# Machine-learning estimates for known or invented materials (not calculations)

ML-r2SCAN+U run on NiH10As4O16 (P-1) finished: mh = 15.9 m_0